Machine-learning estimates, not calculations

We ran surrogate r²SCAN+rVV10 on hexagonal Ti2InN(0001)/cubic Li3Sb(111) (remark: this method failed a lab check: work of separation) and found that its work of separation is 1.59 J/m².

When Pm-3m BaMoO3(111) on P-6m2 WC(11-20) is calculated with surrogate r²SCAN+rVV10, the work of separation is 3.97 J/m².

When cubic ThN(100)/tetragonal CaWO4(101) is calculated with surrogate r²SCAN+rVV10 (remark: this method failed a lab check: work of separation), the work of separation is 1.15 J/m².

When Ir(001) on Al-ended Ta2AlC(0001) (211 MAX structure) is calculated with surrogate r²SCAN+rVV10 (remark: this method has passed no lab check, and failed one on pairs that react), the work of separation is 5.86 J/m².

When Y(0001) on a matlockite-structured LaOCl(001) substrate is calculated with surrogate r²SCAN+rVV10 (remark: this method failed a lab check: a work of adhesion's change between two substrates), the work of separation is 0.76 J/m².

When trigonal SiO2(10-10)/trigonal CaMg2Bi2(0001) is calculated with surrogate r²SCAN+rVV10, the work of separation is 1.8 J/m².

We ran surrogate r²SCAN+rVV10 on hexagonal Ti(10-11)/rhombohedral Bi2Te3(0001) (remark: this method failed a lab check: work of separation) and found that its work of separation is 2.29 J/m².

When hexagonal Hf5Al3N(10-10)/hexagonal WS2(0001) is calculated with surrogate r²SCAN+rVV10 (remark: this method failed a lab check: work of separation), the work of separation is 0.73 J/m².